compound; theory; remark; ΦBn [eV]
CuTe(001)/GaSb(111)B Schottky contact, fit 2; ML-r²SCAN+rVV10 with HSE06 band edges; this method failed a lab check; 0.95
Fm-3m ZrN(100) on Cmcm SnSe(010); ML-r²SCAN+rVV10 with HSE06 band edges; this method failed a lab check; -0.32